* AlAuH6Rb2 in Cm: ML-r²SCAN shifted to the HSE06 gap ideal PCE at 0.5 μm absorber thickness (direct transitions only) 0 %
* C12H12N2O2Mo in P-1: ML-r²SCAN+rVV10 cell volume per atom 9.7 Å³/atom
* Br6K2Po in P21/c: ML-r²SCAN+rVV10 shifted to the HSE06 gap νd 9
* CaFe5Ge2 in Immm: ML-r2SCAN meta-GGA solar absorptivity of the opaque material 41 %
* Al0.1875Ga0.8125N/In0.1875Al0.625Ga0.1875N on ZnO(0001): ML-HSE06 + spin-orbit coupling estimated band gap Eg of In0.1875Al0.625Ga0.1875N 3.6 eV
* Cl21FrPu5V3 in Pa-3: ML-r²SCAN+U energy of the lowest non-ferromagnetic order relative to the ferromagnetic state -1 meV per magnetic atom
* K2Sr3Hf6O20 in P1, at 300 K: ML-r2SCAN meta-GGA lattice thermal conductivity κl in the c direction 1.8 W/m·K
* SnS2 (0001) (P-3m1)/BeO (10-10) (P63mc) interface: ML-r²SCAN+rVV10 interface dipole Δ -0.1 eV